Surrogate-model predictions for real and hypothetical materials.

Compound, Functional, Remark, Unrelaxed Wad [J m-2]
largely disordered La3Cu on amorphous ZrO2 with 4.5 O/nm² between them, ML-DFT (r2SCAN), a learned potential made the glass, 4.41
crystalline Ta3YN4 on amorphous HfO2 with 4.5 O/nm² between them, ML-DFT (r2SCAN), a learned potential made the glass, 4.55
"SbTa/amorphous HfSiO4 stack, interfacial oxygen 2 nm⁻²", ML-DFT (r2SCAN), a learned potential made the glass, 0.71
largely disordered Al3Lu/amorphous HfO2 stack, ML-DFT (r2SCAN), a learned potential made the glass, 2.65